Machine-learning estimates, not calculations

1. HfO2 in Pca21, Be on Hf's site next to Be on Hf's site: surrogate hybrid DFT (HSE06) binding energy E$_b$ (positive means attraction) for ($\mathrm{Be_{Hf}}$-$\mathrm{Be_{Hf}}$) (q = -4) formed from $\mathrm{Be_{Hf}}$ (q = -2) + $\mathrm{Be_{Hf}}$ (q = -2) -0.24 eV